Estimates, from a fitted model

Columns: ML-estimated transverse sound velocity v_T [km/sec]; ML-estimated formation enthalpy [eV/at.]
ZrTiSn (space group P6₃/mmc) 2.9 -0.59
Mn₀.₄₂₈₄Cd₀.₆₄₂₆Ag₀.₀₂Zn₀.₀₀₉Te 1.5 -0.49
SiP₁.₇₅As₀.₂₅ 4.1 -0.25
Hf₁.₉₇Zr₀.₀₃SC 3.3 -1.5
Ce0.85Dy0.15 1.4 -0.06
Mn₁.₀₄₉₆Cd₀.₀₂₁₄Ag₀.₀₂Zn₀.₀₀₉Te 1.9 -0.52
NbGe 3.2 -0.48
SmHf₂Al₂₀ 3.5 -0.24
Er₃CoGe₃ 2.6 -0.8
Ti₂BSe 4.1 -1.1
Sn0.1In0.9N 3.0 -0.10
AlNi₂O₆Ta 3.8 -2.4
Ba₀.₄₂Pd₄Sb₉.₉₈Si₂.₀₂ 2.1 -0.35
Zr₂CuN 3.2 -1.0
Co₀.₂Rh₀.₈ 3.4 0.02
HoPSe 2.7 -1.6